Rough figures, taken from calculations and perturbed at random.

According to approximate HSE06 + SOC, the shift of the electron barrier for a-Co0.50Si0.50/Si (contact sample 1, dopant: P_Si, plane 4, site 2, NN: 4 Si) equals -0.75 eV.
Approximate r²SCAN predicts the segregation energy (from the interior of GaAs) for Ga- or In-site Sn at the In0.25Ga0.75As-on-GaAs(001) interface (1.56×10¹⁴/cm²) to be -0.12 eV.
The predicted migration barrier (in all three dimensions) for Au hopping between interstitial positions in zincblende SeZn (#216, 1+ charge state), using approximate HSE, is about 0.38 eV.
We consider Mg on Hf's site next to Ta on Hf's site in monoclinic HfO2 (P21/c), for which the approximate HSE binding energy (positive if they attract) (Mg_Hf(-2) + Ta_Hf(-1) → Mg_Hf–Ta_Hf(-3)) is about -0.50 eV.
The approximate r²SCAN+rVV10 with HSE06 band edges electron barrier for Fm-3m PrH2(110) on Pnnm RuAs2(010) (remark: this method failed a lab check: a barrier's change between two metals on one substrate; 4f levels left out) is 0.34 eV.
